Values estimated by a neural network for known or invented materials (not simulated directly):

monoclinic Ag1 F3 (C2/c, #15), absolute temperature 300 K by ML-r2SCAN meta-GGA => lattice thermal conductivity without isotope scattering 3.14 W/(m·K)
trigonal Ga2 Ge1 O13 S1 Ti2 Zn1 (P3, #143), temperature: 300 by ML-r2SCAN meta-GGA => mean κ_lat at 300 K with no phonon–isotope scattering (r2SCAN phonon BTE) 4.0 W/(m·K)
monoclinic Ba1 In2 P2 (P2/m, #10), absolute temperature 300 K by ML-r2SCAN+rVV10 => lattice thermal conductivity without isotope scattering 4.2 W/(m·K)
tetragonal Ag2 Si1 Te4 Zn1 (I-42m, #121), temperature: 300 by ML-r2SCAN meta-GGA => mean κ_lat at 300 K with no phonon–isotope scattering (r2SCAN phonon BTE) 1.35 W/(m·K)